Machine-learning estimates, not calculations

estimated r2SCAN+rVV10 run on pyrite-type PtAs2(110) with a fcc Cu(110) overlayer (remark: this method failed a lab check: work of separation) finished: work of separation = 2.53 J/m²